# Estimates from a network trained on simulations for known or invented materials (not calculations)

With ML-r²SCAN, we obtain for HfRu5Al2 [Pbam] an elastic modulus c<sub>66</sub> of 113 GPa.
Calculations on ordered PtGe<sub>0.5</sub>Si<sub>0.5</sub> [P2<sub>1</sub>/c] with ML-r²SCAN yield an elastic modulus c<sub>66</sub> of 79 GPa.
Calculations on CaCo(AsO<sub>4</sub>)<sub>2</sub> [P-1] with ML-r2SCAN+U yield an elastic modulus c<sub>66</sub> of 33 GPa.
Calculations on TaNiSe5 [Cmcm] with ML-r²SCAN yield an elastic modulus c<sub>66</sub> of 10 GPa.
With ML-r²SCAN, we obtain for SrCa<sub>2</sub>Mg<sub>2</sub>Al<sub>4</sub>InSn<sub>4</sub> [P-4m2] an elastic modulus c<sub>66</sub> of 26 GPa.
Calculations on Ba<sub>2</sub>Sr<sub>3</sub>Ca<sub>10</sub>La<sub>9</sub> [Pmn2<sub>1</sub>] with ML-r²SCAN yield an elastic modulus c<sub>66</sub> of 12 GPa.
With ML-r²SCAN, we obtain for Ru<sub>2</sub>NiInC [P4/mmm] an elastic modulus c<sub>66</sub> of 101 GPa.
Calculations on Zr<sub>3</sub>Ru<sub>2</sub>In [P4/mmm] with ML-r²SCAN yield an elastic modulus c<sub>66</sub> of 62 GPa.
With ML-r2SCAN+rVV10, we obtain for C<sub>12</sub>H<sub>32</sub>O<sub>22</sub>Lu<sub>2</sub> [P-1] an elastic modulus c<sub>66</sub> of 14 GPa.
Calculations on Ca<sub>2</sub>MgZn<sub>2</sub> [C2/c] with ML-r²SCAN yield an elastic modulus c<sub>66</sub> of 21 GPa.
With ML-r2SCAN+rVV10, we obtain for C28H24N2S2 [P-1] an elastic modulus c<sub>66</sub> of 7 GPa.
Calculations on Pb<sub>3</sub>ZrTi<sub>2</sub>O<sub>9</sub> [Pmm2] with ML-r²SCAN yield an elastic modulus c<sub>66</sub> of 68 GPa.
With ML-r²SCAN, we obtain for Mg<sub>2</sub>AgSc [Pmmm] an elastic modulus c<sub>66</sub> of 50 GPa.
With ML-r²SCAN, we obtain for LaZr<sub>2</sub>Co<sub>2</sub> [C2] an elastic modulus c<sub>66</sub> of 30 GPa.
Calculations on La<sub>4</sub>Rh<sub>2</sub>Cu [Cm] with ML-r²SCAN yield an elastic modulus c<sub>66</sub> of 12 GPa.
With ML-r²SCAN, we obtain for Y<sub>4</sub>MnSeTe<sub>2</sub> [P2/m] an elastic modulus c<sub>66</sub> of 39 GPa.
With ML-r²SCAN, we obtain for Cu<sub>5</sub>Ni<sub>3</sub> [P4/mmm] an elastic modulus c<sub>66</sub> of 56 GPa.
Calculations on C<sub>4</sub>H<sub>10</sub>CaN<sub>2</sub>O<sub>10</sub> [C2/c] with ML-r2SCAN+rVV10 yield an elastic modulus c<sub>66</sub> of 10 GPa.
Calculations on K2MnP4S12 [Cc] with ML-r2SCAN+U yield an elastic modulus c<sub>66</sub> of 6 GPa.
With ML-r2SCAN+rVV10, we obtain for Tm<sub>6</sub>Ga<sub>2</sub>Pd<sub>8</sub>S<sub>5</sub> [C2/m] an elastic modulus c<sub>66</sub> of 46 GPa.
With ML-r²SCAN, we obtain for Ge<sub>2</sub>InSnS<sub>5</sub> [Cmc2<sub>1</sub>] an elastic modulus c<sub>66</sub> of 24 GPa.
Calculations on Y4CdSeS2 [P2/m] with ML-r²SCAN yield an elastic modulus c<sub>66</sub> of 44 GPa.
With ML-r²SCAN, we obtain for BaHf(PO<sub>4</sub>)<sub>2</sub> [P2<sub>1</sub>/c] an elastic modulus c<sub>66</sub> of 35 GPa.
With ML-r²SCAN, we obtain for Al<sub>4</sub>O<sub>5</sub> [P2<sub>1</sub>] an elastic modulus c<sub>66</sub> of 88 GPa.
With ML-r²SCAN, we obtain for FeTiAs<sub>2</sub> [Pmn2<sub>1</sub>] an elastic modulus c<sub>66</sub> of 93 GPa.
Calculations on MgAu<sub>2</sub>O<sub>4</sub> [I4<sub>1</sub>/amd] with ML-r²SCAN yield an elastic modulus c<sub>66</sub> of 41 GPa.
Calculations on Ag5InTe6 [C2/m] with ML-r2SCAN+rVV10 yield an elastic modulus c<sub>66</sub> of 20 GPa.
Calculations on NiCr<sub>2</sub>O<sub>7</sub> [Pc] with ML-r2SCAN+U yield an elastic modulus c<sub>66</sub> of 20 GPa.
With ML-r²SCAN, we obtain for Zr<sub>4</sub>RhCu<sub>5</sub> [C2/m] an elastic modulus c<sub>66</sub> of 57 GPa.
With ML-r²SCAN, we obtain for SrGaPd6 [P4/mmm] an elastic modulus c<sub>66</sub> of 43 GPa.
With ML-r2SCAN+rVV10, we obtain for O<sub>10</sub>H<sub>8</sub>Cl<sub>2</sub>CdN<sub>2</sub> [Pban] an elastic modulus c<sub>66</sub> of 9 GPa.
Calculations on B<sub>4</sub>SnSe<sub>7</sub> [Pc] with ML-r2SCAN+rVV10 yield an elastic modulus c<sub>66</sub> of 34 GPa.